{"compound": "(112) Ta₅Mo₄Mn surface", "space_group": "C2/m", "method": "ML-r²SCAN", "surface energy [J/m²]": 2.84}
{"compound": "(011) Co₄As₃P surface", "space_group": "Pm", "method": "ML-r²SCAN", "surface energy [J/m²]": 1.13}
{"compound": "(0001) Ge₆OC₂ surface", "space_group": "P-31m", "method": "ML-r²SCAN", "surface energy [J/m²]": 0.45}
{"compound": "Tm2ZrGe2", "space_group": "P4/mbm", "system": "(201) surface", "method": "ML-r²SCAN", "surface energy [J/m²]": 1.43}
{"compound": "(10-12) Ru₇C surface", "space_group": "P6₃/mmc", "method": "ML-r²SCAN", "surface energy [J/m²]": 3.02}
{"compound": "Ti2BeN", "space_group": "P63/mmc", "system": "(10-11) surface", "method": "ML-r²SCAN", "surface energy [J/m²]": 2.06}
{"compound": "(101) Ag₂GaAlO₄ surface", "space_group": "I-4", "method": "ML-r²SCAN", "surface energy [J/m²]": 1.05}
{"compound": "(111) LiNi₂Si surface", "space_group": "Fm-3m", "method": "ML-r²SCAN", "surface energy [J/m²]": 1.46}